Machine-learning estimates, not calculations

| Formula | Space group | System | Theory | Result |
|---|---|---|---|---|
| SiC | P63mc | Ru migration by the vacancy mechanism, 4H, on Si's site, paired with a vacancy of Si, charge -1 | ML-HSE06 | diffusion barrier 3.82 eV |
| CdTe | - | interstitial N atom in the -1 charge state, zinc-blende | ML-HSE06 | migration barrier 1.05 eV |
| C | Fd-3m | Sb migration by the interstitial mechanism, diamond-cubic, charge +3 | ML-r2SCAN | long-range migration barrier 5.69 eV |
| bixbyite Sc2O3 | - | Cd_Sc–V_Sc complex with charge -4 | estimated HSE06 | hopping barrier for long-range diffusion 2.4 eV |
| GeO2 | P3121 | interstitial Fe diffusion, α-quartz, charge 0 | estimated r2SCAN | energy barrier for diffusion (excluding formation) 0.39 eV |